Rough figures, taken from calculations and perturbed at random

Crystal	Symmetry	System	Theory	Remark	Binding energy of the complex for S_O (q = 0) + Zr_Si (q = -1) + e⁻ → (S_O-Zr_Si) (q = -2) (> 0 is attractive) [eV]
α-quartz O2Si	P3_221	S substituting for O paired with Zr substituting for Si	approximate HSE06	some electrons of S_O–Zr_Si(-2) may be the host's own	1.13